- TaPd2 on Si(110): ML-DFT-r2SCAN interface energy -0.05 J/m²
- CuSr2ZrO6 in P21/c, No. 14: ML-DFT-r2SCAN hole mass 3.06 m_e
- YInCu2S4 in P1: ML-r²SCAN and r²SCAN+rVV10 electronic permittivity 7.63
- Ni2Ge in P63/mmc: ML-DFT-HSE06 estimated band gap 0.00 eV
- Zr3Ti3AlAg3O2 in Fd-3m, No. 227: ML-DFT-PBEsol formation energy -1.03 eV per atom
- Y2SnF8 in C2/m: ML-DFT-r2SCAN hole mass 3.9 m_e
- AgPaBr6 in C2/m, No. 12: ML-r²SCAN+rVV10 hole mass 1.40 m_e
- Ca2YSb2Al7 in I4mm, No. 107: ML-DFT-r2SCAN plasma frequency 4.18 eV
- bilayer Au2Te3O10: ML-r²SCAN+rVV10 (remark: this method failed a lab check) work of separation 0.583 J/m²
- ML platinum diselenide in contact with iridium oxide (110): ML-r²SCAN+rVV10 with HSE06 band edges (remark: this method failed a lab check) electron barrier 1.06 eV
- La3NbO7 in P63, No. 173: ML-DFT-HSE06 estimated band gap 4.86 eV
- Zr3Nb4Te9RhS8 in Pmm2, No. 25: ML-DFT-r2SCAN formation energy -1.00 eV per atom
- amorphous Al2O3-GeO2 (molar ratio 46:54): ML-DFT-r2SCAN (remark: a learned potential made the glass) static dielectric constant 8.7
- Cr4Ni5 in I4/mmm, No. 139: ML-DFT-r2SCAN (remark: without LO-TO splitting) highest zone-center phonon 289 cm⁻¹
- interface of Si1−xGex (x = 0.15625) with Si1−xGex (x = 0.1875), strained to Si0.5Ge0.5 (110): ML-HSE06 with spin–orbit coupling (remark: this method failed a lab check) hole barrier from the first layer into the second -0.01 eV
- Ir2Ta3Si4 in Pnma, No. 62: ML-DFT-r2SCAN estimated band gap 0.00 eV